Ti2NAs [P6_3/mmc] by ML-r2SCAN meta-GGA => plasma frequency 3.26 eV
Sn2In4Ba3 [C2/m] by ML-r2SCAN meta-GGA => plasma frequency 1.89 eV
ordered RuBr2.5Cl0.5 [R-3m] by ML-r2SCAN+rVV10 => plasma frequency 0.88 eV
ZnSnAs6 [P-3m1] by ML-r2SCAN meta-GGA => plasma frequency 3.01 eV
Pd19Zn18Al7Ta [Pm-3m] by ML-r2SCAN meta-GGA => plasma frequency 5.00 eV
AlMnCrB2 [Amm2] by ML-r2SCAN meta-GGA => plasma frequency 2.40 eV
ZnSi [Pm-3m] by ML-r2SCAN meta-GGA => plasma frequency 9.33 eV
Rh3Ru3NiCoNbTa3 [Amm2] by ML-r2SCAN meta-GGA => plasma frequency 3.09 eV